Machine-learned estimates follow: all values approximate what the named method would give, and none is a calculation or measurement. Some random noise has been added.

With exchange and correlation described by ML-r2SCAN, the segregation energy for an interface between Zr5Ge3 and Si(111) containing a single W interstitial (remark: an idealized interface) is about -3.0 eV.
Method: ML-r2SCAN; property: best-site segregation energy; structure: the Cu_i defect in the interfacial region of GdSi2/Si(110) (remark: an idealized interface); value: -1.91 eV.
Note that the ML-r2SCAN best-site segregation energy for PtSn (relaxed from COD 1539840) on Si(110) with Nb at an interstitial site at the interface (remark: an idealized interface) is -1.41 eV.
In the ML-r2SCAN description of the P_Ge substitutional defect where NiSi2 meets Ge(111) (remark: an idealized interface), the dopant segregation energy (best interface site relative to the semiconductor interior, negative if the interface is preferred) is -1.3 eV.
For substitutional Si at the buried interface of V-covered Ge(001) (remark: an idealized interface), ML-r2SCAN gives the segregation energy (dopant energy at the best interface site minus that inside the semiconductor) as -0.3 eV.
Next is the Zn interstitial located at the SiGe(110)/Gd3Si5 boundary (remark: an idealized interface), where ML-r2SCAN puts the solute segregation energy (energy with the dopant at its preferred interface site less that with it in the semiconductor) at about -3.1 eV.
For the TaIr3/Si(110) interface with Ga on the Si sublattice (remark: an idealized interface), we find the ML-r2SCAN bulk-to-interface segregation energy to be -1.0 eV.
Going by ML-r2SCAN, the segregation energy (negative when the best interface site is more stable than a site inside the semiconductor) for a substitutional B atom where SrGe meets Si(110) (remark: an idealized interface) should be 0.08 eV.
The segregation energy (negative when the best interface site is more stable than a site inside the semiconductor) obtained with ML-r2SCAN for Ag at an interstitial site at the CoSi2/Ge(110) interface (remark: an idealized interface) is -1.5 eV.
ML-r2SCAN | the amorphous Al0.6Ti0.4O1.7/Si(001) interface with one Hf atom in an interstitial position (remark: an idealized interface; a learned potential made the glass) | dopant segregation energy (best interface site relative to the semiconductor interior, negative if the interface is preferred) | -2.79 eV
